# Output of a DFT surrogate for possibly hypothetical materials (not first-principles results)

Formula	Symmetry	Case	Theory	Remark	(0/+1) charge transition level above the VBM [eV]
triclinic gadolinium metaborate	P-1	H in an interstitial position (H_{i})	ML-DD-RSH-CAM	further charges may be stable	5.48
cubic cadmium(II) sulfide	F-43m	Cu in an interstitial position (Cu_{i})	ML-r2SCAN+rVV10 with HSE06 band edges	further charges may be stable	2.11
rhombohedral TmRbO2	R-3m	Mg replacing Tm (Mg_{Tm})	ML-r2SCAN with HSE06 band edges	further charges may be stable; 4f levels left out	0.76
tetragonal GaCuSr2O3S	P4/nmm	F replacing O (F_{O})	ML-hybrid DFT (HSE06)	further charges may be stable	2.08